Surrogate-model predictions (not first-principles results)

PaBeCSb (P4/nmm, No. 129) was studied in ML-r2SCAN, where its predicted band gap equals 0.00 eV. Within ML-RPBE, a TlAgSe(110) slab (Cmcm, No. 63) is found to have an adsorption energy of H by RPBE of 1.06 eV. Fe2Co6Ge2Pd5Au5 (Imm2) was studied in ML-r2SCAN, where its predicted band gap equals 0.00 eV. amorphous (HfO2)0.626(La2O3)0.227(ZrO2)0.147 was studied in ML-r2SCAN with HSE06's shift (remark: a learned potential made the glass; this method failed a lab check), where its predicted Tauc gap equals 5.38 eV. Ti2N/AlN(10-10) was studied in ML-r2SCAN with HSE06 band edges (remark: this method failed a lab check), where its electron barrier equals 2.64 eV. In2Pd2O7 (Fd-3m, No. 227) was studied in ML-r2SCAN, where its electronic permittivity equals 8.1. ZnIn2Rh3Cl8 (I-42d, No. 122) was studied in ML-HSE06, where its predicted band gap equals 0.52 eV. ordered Hf0.5Ti0.5O2 (I41md, No. 109) (T/K = 300) was studied in ML-r2SCAN, where its isotopically pure lattice thermal conductivity equals 3.9 W/(m K). BaCaSc8O14 (C2/m) was studied in ML-r2SCAN, where its electronic permittivity equals 4.20. Within ML-r2SCAN, amorphous W58Ni42 (remark: a learned potential made the glass) is found to have a formation energy of 0.25 eV/atom. a Ta3Ir12Ge2(20-1) slab (Cm, No. 8) was studied in an ML model of the study of adsorption in HSE06+D4 (starting from r2SCAN's structures), where its adsorption energy of H2O by HSE06+D4 equals -0.92 eV. Within ML-r2SCAN, AlSnP3 (Pnma, No. 62) is found to have a mean electron mass of 0.34 m_e. Within ML-r2SCAN+rVV10, KBeAlAs2 (I-4m2, No. 119) is found to have a predicted band gap of 1.47 eV. Pm-3m TbZn(110) on P63/mmc Ho(10-11) was studied in ML-r2SCAN+rVV10 (remark: this method failed a lab check), where its work of separation equals 2.29 J/m². Within ML-r2SCAN+rVV10, amorphous Ga57Sb43 oxide (remark: a learned potential made the glass) is found to have a Young's modulus of 106 GPa. monolayer WSSe (S side down) on Tl(0001) was studied in ML-r2SCAN+rVV10 with HSE06 band edges (remark: this method failed a lab check), where its electron barrier equals 0.21 eV. Within ML-r2SCAN+rVV10, a CsF(100) [Fm-3m]/CoAl2O4(100) [Fd-3m] stack (remark: this method failed a lab check) is found to have a work of separation of 1.10 J/m². A dilute Ni solute in Mg (P63/mmc, No. 194) was studied in ML-r2SCAN, where its heat of solution from its element equals 0.39 eV. La6Ru2Zn (C2/m, No. 12) was studied in ML-r2SCAN, where its predicted band gap equals 0.00 eV. amorphous Ge19Sb44Se37 (at.%) was studied in ML-r2SCAN+rVV10 (remark: a learned potential made the glass), where its formation energy equals -0.04 eV/atom. Within ML-r2SCAN+rVV10 with HSE06 band edges, Sn on Zn's site in Cd3ZnTe4 (I-42m) (in the growth that favours it most) (remark: further charges may be stable) is found to have a formation energy with Fermi level in mid gap of 0.97 eV. Li2Tc2ZnRhSb2 (P-4m2, No. 115) was studied in ML-r2SCAN, where its energy of formation equals -0.25 eV/atom. Cd2SbAs2Cl (C2/c, No. 15) was studied in ML-r2SCAN+rVV10, where its predicted band gap equals 1.18 eV. Within ML-r2SCAN with HSE06 band edges, Nb3Ir on AlN(10-10) (remark: this method failed a lab check) is found to have an electron barrier of 2.66 eV.